Values estimated by a neural network for real and hypothetical materials (not first-principles results)

At the ML-DFT-r2SCAN level, SrTa2O4(101) surface (Pmmn) shows a predicted surface band gap of 0.15 eV.